compound; symmetry; method; remark; result
HoRh(110) on SrTa2O6(100); -; ML-r2SCAN+rVV10; this method failed a lab check; work of separation per unit area 1.58 J/m²
Sc2Pd2Al; P4mm; ML-PBEsol; -; bulk modulus K 115 GPa
RbSr(BH4)3; Pna21; ML-r2SCAN; without LO-TO splitting; highest optical phonon frequency at Γ 2527 cm^-1
junction between InxGa1−xAs (x = 0.25) and InxGa1−xAs (x = 0.5625) grown on InP(001); -; ML-HSE06 with spin–orbit coupling; this method failed a lab check; valence band offset of In0.25Ga0.75As with respect to In0.5625Ga0.4375As 0.08 eV